## Sb5S8 (F-43m)
ML-r2SCAN+rVV10 results
reflectivity for light of wavelength 450 nm: 37.8 %

## Ta2TeSe3 (P-6m2)
ML-r2SCAN+rVV10 results
reflectivity for light of wavelength 450 nm: 33.9 %